ML estimates for possibly hypothetical materials.

1. MgTa2O6 in #60, neutral Ta vacancy (V_Ta), Ta-rich: ML-DFT (r2SCAN) formation energy 15.80 eV
2. Ti3Co in #223: ML-r2SCAN, quasi-harmonic to first order α_V/3 at 300 K (r2SCAN) 8.3 10⁻⁶/K
3. MnRu6Si5 in Cmmm: ML-DFT (r2SCAN) predicted band-gap energy 0.00 eV
4. CsLiBe4W2O11 in #9: ML-hybrid DFT (HSE06) (remark: without LO-TO splitting) highest-frequency Γ mode without LO–TO splitting 1092 cm⁻¹
5. La2ZrN in #123, V_La migration, path: the easiest: ML-r2SCAN+rVV10 on a learned potential's paths migration barrier 0.69 eV
6. La2Mg36O39 in #115: ML-hybrid DFT (HSE06) predicted band-gap energy 3.89 eV
7. SrCa2Lu6O12 in #174, substitutional Al on the O site (Al_O): ML-hybrid DFT (HSE06) (remark: further charges may be stable) (0/+) thermodynamic transition level above the valence band edge 3.59 eV
8. BaZn3V2O8(OH)2 in #166: ML-DFT (r2SCAN) electron band mass 4.8 m_e
9. a-Se81In19: ML-r2SCAN with HSE06's shift (remark: a learned potential made the glass; this method failed a lab check) predicted Tauc gap 1.27 eV
10. Tb2Ti2O5S2 in I4/mmm, S vacancy, in the growth that favours it most: ML-r2SCAN with HSE06 band edges (remark: further charges may be stable) formation energy (E_F = E_g/2) -0.04 eV
11. Pt7Cu contact to 3C-SiC(110): ML-r2SCAN with HSE06 band edges (remark: this method failed a lab check) n-type Schottky barrier height 0.66 eV
12. a-HfO2-Ta2O5-TiO2-Al2O3 (23.1 mol% Ta2O5, 12.8 mol% TiO2 and 5.1 mol% Al2O3, balance HfO2): ML-r2SCAN with HSE06's shift (remark: a learned potential made the glass; this method failed a lab check) predicted Tauc gap 4.53 eV
13. CuMg2InS4 in I-42m, N on S's site: ML-hybrid DFT (HSE06) (remark: further charges may be stable) acceptor ionization energy (-/0) 1.00 eV
14. S8H12FN7O3 in #2: ML-r2SCAN+rVV10 electron band mass 4.3 m_e
15. ZrAg on InGaP2(001): ML-r2SCAN with HSE06 band edges (remark: this method failed a lab check) n-type Schottky barrier height 0.69 eV
16. Na2Sc2(PO4)2(SO4) in #9: ML-DD-RSH-CAM with spin-orbit coupling predicted band-gap energy 9.31 eV
17. VSnO3 in R-3, Sn and V on each other's sites, charge: 0: ML-DFT (r2SCAN) total energy change on exchanging the positions of two nearby atoms 1.69 eV
18. Cs2PtBr3F in #38: ML-hybrid DFT (HSE06) predicted band-gap energy 3.20 eV
19. BiSc0.5In0.5O3/SrSnO3 grown on SrTiO3(001): an ML model of a dielectric-dependent hybrid with spin–orbit coupling (remark: this method failed a lab check) CBO (second layer relative to the first layer) -0.54 eV
20. CaMgAlTaN4 in #7: ML-DD-r2SCANH predicted band-gap energy 4.93 eV
21. Y3Tm3Rh2C4O4 in #6, yttrium–rhodium anti-site defect pair, charge: 0: ML-DFT (r2SCAN) total energy change on exchanging the positions of two nearby atoms 4.23 eV
22. ScHf3Ta4Ge4 in #164: ML-DFT (r2SCAN) intrinsic resistivity at 300 K 42.5 μΩ-cm
23. ordered Mg0.5Zn0.5Te in #115, native Te interstitial (Te_i), in the growth that favours it most: ML-r2SCAN+rVV10 with HSE06 band edges (remark: further charges may be stable) formation energy (E_F = E_g/2) 1.71 eV
24. a-SiO2-Al2O3-TiO2 (18.3 mol% Al2O3 and 17.8 mol% TiO2, balance SiO2): an ML model of a learned potential mass density 2.48 g/cm3